Output of a DFT surrogate for real and hypothetical materials (not calculations).

According to an ML model of the study of a defect (r²SCAN, against HSE06's band edges), a H(i) center in Hf7SiO16 (P1, No. 1) (remark: further charges may be stable) has a defect formation energy at mid-gap under the most favorable growth conditions of 0.90 eV.
At the ML-r²SCAN with HSE06 band edges level, interstitial H in ZnGeN2 (Pna21) (in the growth that favours it most) (remark: further charges may be stable) shows a formation energy with the Fermi level at midgap of 1.22 eV.
According to ML-r²SCAN+rVV10 with HSE06 band edges, a F(S) center in AuAsS (Pca2_1, No. 29) (in the growth limit that most favours this defect) (remark: further charges may be stable) has a formation energy with the Fermi level at midgap of 1.62 eV.
At the ML-r²SCAN with HSE06 band edges level, a Hf(As) center in As2S3 (Fddd, No. 70) (in the growth limit that most favours this defect) (remark: further charges may be stable) shows a formation energy with the Fermi level at midgap of 1.81 eV.